Machine-learning estimates, not calculations

{"compound": "Pm-3m TbZn(111)/R-3c calcium carbonate (0001) interface", "method": "ML-predicted r²SCAN+rVV10", "remark": "this method failed a lab check: work of separation", "interfacial work of separation [J/m2]": 1.4}
{"compound": "P-1 Te3SeO8(001)/Cmcm thallium iodide (010) interface", "method": "ML-predicted r²SCAN+rVV10", "interfacial work of separation [J/m2]": 0.2}
{"compound": "P21/m titanium trisulfide (001)/Pbca hafnium oxide (001) interface", "method": "ML-predicted r²SCAN+rVV10", "interfacial work of separation [J/m2]": 0.3}
{"compound": "P63/mmc cobalt(10-11)/P63/mmc titanium monoselenide (10-10) interface", "method": "ML-predicted r²SCAN+rVV10", "interfacial work of separation [J/m2]": 2.8}
{"compound": "P63/mmc chromium aluminum carbide (10-10)/Fm-3m copper(100) interface", "method": "ML-predicted r²SCAN+rVV10", "interfacial work of separation [J/m2]": 2.4}
{"compound": "ruthenium aluminide (110) on top of diniobium carbide (0001) (anti-CdI2 structure)", "method": "ML-predicted r²SCAN+rVV10", "remark": "this method has passed no lab check, and failed one on pairs that react", "interfacial work of separation [J/m2]": 5}
{"compound": "R-3m yttrium oxyfluoride (0001)/I4/mmm Ca4As2O(001) interface", "method": "ML-predicted r²SCAN+rVV10", "interfacial work of separation [J/m2]": 0.5}
{"compound": "P63/mmc Os(10-10) on Fm-3m ScAs(100)", "method": "ML-predicted r²SCAN+rVV10", "interfacial work of separation [J/m2]": 3}
{"compound": "Pnma platinum silicide (011)/Fm-3m germanium telluride (111) interface", "method": "ML-predicted r²SCAN+rVV10", "remark": "this method failed a lab check: work of separation", "interfacial work of separation [J/m2]": 0.9}
{"compound": "P63mc MoN(10-11) on P63/mmc AgCoO2(0001)", "method": "ML-predicted r²SCAN+rVV10", "remark": "this method failed a lab check: work of separation", "interfacial work of separation [J/m2]": 1.9}
{"compound": "I4/mmm Pt2Si(101) on Cmcm TiSi2(001)", "method": "ML-predicted r²SCAN+rVV10", "interfacial work of separation [J/m2]": 2.9}
{"compound": "P-3m1 tantalum hemicarbide (10-10)/Fm-3m zirconium nitride (100) interface", "method": "ML-predicted r²SCAN+rVV10", "interfacial work of separation [J/m2]": 3.7}
{"compound": "Pm-3m ScPt3(111) on R-3m Ba3V2O8(0001)", "method": "ML-predicted r²SCAN+rVV10", "remark": "this method failed a lab check: work of separation", "interfacial work of separation [J/m2]": 1.1}
{"compound": "Pm-3m ScPt(111)/Cmcm hafnium pentatelluride (010) interface", "method": "ML-predicted r²SCAN+rVV10", "interfacial work of separation [J/m2]": 1.5}
{"compound": "Fd-3m LaRh2(100)/Im-3m potassium(111) interface", "method": "ML-predicted r²SCAN+rVV10", "interfacial work of separation [J/m2]": 1}
{"compound": "I4/m Ti5Se4(110)/C2/m niobium ditelluride (10-1) interface", "method": "ML-predicted r²SCAN+rVV10", "interfacial work of separation [J/m2]": 0.4}